- amorphous Sb8As10Se76S6: ML-r2SCAN+D3 (remark: a learned potential made the glass) formation energy 0.03 eV/atom